Surrogate-model predictions for known or invented materials:

Crystal  Space group  Case  Theory  Remark  (-/0) acceptor level above the valence band [eV]
sodium hafnate  Pnma  N-on-O substitution  ML-HSE06  further charges may be stable  2.3
SbAsS4  I-4  Fe on As's site  ML-r²SCAN+rVV10 with HSE06 band edges  further charges may be stable  1.1
tricalcium tungstate  R-3  N-on-O substitution  ML-r²SCAN with HSE06 band edges  further charges may be stable  1.9
magnesium carbonate  C2/c  native O interstitial  ML-HSE06  further charges may be stable  3.2